Formula & Symmetry & Theory & Remark & Result \\
\hline
BaPtGa & P212121 & ML-r²SCAN & - & resistivity at 300 K 79 μΩ cm \\
(0001)-oriented LuRuAl surface & R$\bar{3}$m & an ML model of the study of adsorption in HSE06+D4 (starting from r2SCAN's structures) & - & adsorption energy of H by HSE06+D4 -0.78 eV \\
amorphous Mg-Zr-O (cation ratio Mg:Zr = 58:42) & - & ML-r2SCAN+rVV10 & a learned potential made the glass & density 4.31 g/cm³ \\
Cs3K9Bi4C3O & P21/c & ML-r²SCAN & - & shear modulus 7.3 GPa \\
SmSF(001) [P4/nmm] deposited on Te(10$\bar{1}$0) [P3$_1$21] & - & ML-r2SCAN+rVV10 with HSE06 band edges & 4f levels left out & valence offset (film less substrate) -2.06 eV \\
TiNiP$_2$ & P6$_3$/mmc & ML-r2SCAN, from the Fermi surface & - & mean plasma frequency 3.70 eV \\
ZrMg$_4$Al$_8$ & I4/mmm & ML-r²SCAN & - & predicted band gap 0.00 eV \\
Li$_2$ZnPb$_2$S$_6$O & P1 & ML-r²SCAN & - & bulk modulus 30.1 GPa \\